Surrogate-model predictions for materials that may not exist (not first-principles results).

crystal	theory	result
As<sub>2</sub>Se<sub>3</sub>(010)/rhombohedral Al<sub>2</sub>O<sub>3</sub>(01-12)	ML-r2SCAN+rVV10 with HSE06 band edges	ΔE<sub>c</sub> (As<sub>2</sub>Se<sub>3</sub> relative to Al<sub>2</sub>O<sub>3</sub>) -3.95 eV
perovskite CaSnO<sub>3</sub>(100)/Sr<sub>2</sub>In<sub>2</sub>O<sub>5</sub>(100)	ML-r2SCAN+rVV10 with HSE06 band edges	ΔE<sub>c</sub> (CaSnO<sub>3</sub> relative to Sr<sub>2</sub>In<sub>2</sub>O<sub>5</sub>) -0.48 eV
GaAs(110)/Si(100)	ML-r2SCAN+rVV10 with HSE06 band edges	ΔE<sub>c</sub> (GaAs relative to Si) 0.15 eV
MgB<sub>7</sub>(011)/BiOBr(001)	ML-r2SCAN+rVV10 with HSE06 band edges	ΔE<sub>c</sub> (MgB<sub>7</sub> relative to BiOBr) 1.77 eV
R-3m CaCN2(01-12) on R-3m Al4C3(0001)	ML-r2SCAN+rVV10 with HSE06 band edges	ΔE<sub>c</sub> (CaCN<sub>2</sub> relative to Al<sub>4</sub>C<sub>3</sub>) 1.03 eV
Ba<sub>3</sub>V<sub>2</sub>O<sub>8</sub>(01-12)/TiNiSn(110)	ML-r2SCAN+rVV10 with HSE06 band edges	ΔE<sub>c</sub> (Ba<sub>3</sub>V<sub>2</sub>O<sub>8</sub> relative to TiNiSn) 0.76 eV
I-42m Cu2ZnGeSe4(101) on F-43m SiGe(110), fit 2	ML-r2SCAN+rVV10 with HSE06 band edges	ΔE<sub>c</sub> (Cu<sub>2</sub>ZnGeSe<sub>4</sub> relative to SiGe) -0.60 eV
orthorhombic SrZrO<sub>3</sub>(001)/KO(010)	ML-r2SCAN+rVV10 with HSE06 band edges	ΔE<sub>c</sub> (SrZrO<sub>3</sub> relative to KO) -0.13 eV